Estimates, from a fitted model

Columns: ML-estimated band gap [electron volts]; ML-estimated modulus of compression [GPa]; ML-estimated total thermal conductivity [W/(m K)]
Li<sub>4.94</sub>ReBi<sub>0.06</sub>N<sub>4</sub> = 2.7 65 5.1
As<sub>3</sub>PrSr<sub>3</sub> = 0.9 48.6 1.1
Mn<sub>2</sub>O<sub>9</sub>P<sub>2</sub> (P2<sub>1</sub>/c) = 1.8 67 5.9
Eu<sub>2</sub>Fe<sub>2</sub>GeTe<sub>4</sub> = 0.51 34.7 1.0
SrTeWSe2 = 0.61 46.3 1.1
YBiSSeO = 0.60 68 1.3
La<sub>2</sub>LiO<sub>6</sub>Ti (P2<sub>1</sub>/c) = 3.8 111 2.6
Gd<sub>0.7</sub>La<sub>0.3</sub>Fe<sub>4</sub>P<sub>12</sub> (Im-3) = 0.19 153 8
Li<sub>2</sub>Eu<sub>1.76</sub>K<sub>0.24</sub>Nb<sub>3</sub>O<sub>10</sub> = 2.0 127 2.0
RbN(SO4)2 = 3.6 18.5 1.5
CsSc<sub>0.04</sub>Ho<sub>0.96</sub>ZnTe<sub>3</sub> = 1.7 21.2 0.78
GaGeS<sub>0.5</sub>Te<sub>0.5</sub> = 1.4 35.8 6.9
Cr<sub>2</sub>Cu<sub>3</sub>Na<sub>16</sub>O<sub>14</sub> = 1.3 55 2.6
Ba<sub>1.14</sub>Sr<sub>0.86</sub>ZnWO<sub>6</sub> = 3.6 134 2.2
GaGdMn<sub>2</sub>Te<sub>5</sub> = 0.67 40.0 0.9
Cs3.92Rb0.08Bi2O5 = 3.0 23.7 0.62
Cu1.8Ag0.2WSe4 = 1.7 24.5 3.0
Sn0.99In0.02Ge0.0198Mn0.0002Te = 0.25 36.7 2.2
Br<sub>7</sub>Dy<sub>2</sub>Rb = 4.8 15.0 0.59
P<sub>0.93</sub>InSb<sub>0.07</sub> = 1.2 67 18
OS = 3.5 9.1 4.3
BiMg<sub>2</sub>O<sub>6</sub>V = 2.9 79 2.2
BaCdSe<sub>4</sub>Si = 3.0 33.0 0.76
Be<sub>0.25</sub>Mn<sub>0.75</sub>O = 3.6 144 6.0